Neural-network predictions for materials that may not exist (not calculations).

When Pt5In in R32, No. 155 is calculated with ML-DFT (r2SCAN), the ρ0λ along the best axis is 8.8 ×10⁻¹⁶ Ω m².
When LaScIn in Cmm2, No. 35 is calculated with ML-DFT (r2SCAN), the ρ0λ along the best axis is 23.0 ×10⁻¹⁶ Ω m².
We ran ML-DFT (r2SCAN) on Mg3Ti4Mn2Nb2CuAg6 in Pmm2, No. 25 and found that its ρ0λ along the best axis is 16.1 ×10⁻¹⁶ Ω m².
When Ta2GaGe3 in P4mm, No. 99 is calculated with ML-DFT (r2SCAN), the ρ0λ along the best axis is 17.0 ×10⁻¹⁶ Ω m².
When TiRhAl4 in P2/m, No. 10 is calculated with ML-r2SCAN+rVV10, the ρ0λ along the best axis is 13.7 ×10⁻¹⁶ Ω m².
When Hf2WB6 in P6/mmm, No. 191 is calculated with ML-DFT (r2SCAN), the ρ0λ along the best axis is 9.0 ×10⁻¹⁶ Ω m².
We ran ML-DFT (r2SCAN) on CaV3Fe8 in P4/m, No. 83 and found that its ρ0λ along the best axis is 16.0 ×10⁻¹⁶ Ω m².
When EuZn8CuAgAu6 in Pmm2, No. 25 is calculated with ML-DFT (r2SCAN), the ρ0λ along the best axis is 11.4 ×10⁻¹⁶ Ω m².
When Au3(CO3)2 in Pnnm, No. 58 is calculated with ML-DFT (r2SCAN), the ρ0λ along the best axis is 22.7 ×10⁻¹⁶ Ω m².
We ran ML-DFT (r2SCAN) on SrCu6Ga2 in C2/m and found that its ρ0λ along the best axis is 9.7 ×10⁻¹⁶ Ω m².
When ScRhGe in Pnma, No. 62 is calculated with ML-DFT (r2SCAN), the ρ0λ along the best axis is 20.7 ×10⁻¹⁶ Ω m².
When Ir4RhPt in P4/mmm, No. 123 is calculated with ML-DFT (r2SCAN), the ρ0λ along the best axis is 4.52 ×10⁻¹⁶ Ω m².
When CrGaIn2 in Cmcm, No. 63 is calculated with ML-DFT (r2SCAN), the ρ0λ along the best axis is 16.3 ×10⁻¹⁶ Ω m².
When BaAl21GaAg6Au2 in P21/m, No. 11 is calculated with ML-DFT (r2SCAN), the ρ0λ along the best axis is 13.5 ×10⁻¹⁶ Ω m².
We ran ML-r2SCAN+rVV10 on IrOSe4 in P3 and found that its ρ0λ along the best axis is 21.2 ×10⁻¹⁶ Ω m².
We ran ML-DFT (r2SCAN) on Al2MgGa2 in Immm and found that its ρ0λ along the best axis is 7.3 ×10⁻¹⁶ Ω m².